Estimates from a network trained on simulations for materials that may not exist.

We ran ML-DFT (r2SCAN) on Y4Al8Zn3Ni16Au (space group R-3m) and found that its mean ε2 over 800–2500 nm (interband only, no Drude term) is 43.
We ran ML-DFT (r2SCAN) on hexagonal HfZn₁₆InGa₇Ni₇ (space group P6₃/mmc) and found that its mean ε2 over 800–2500 nm (interband only, no Drude term) is 49.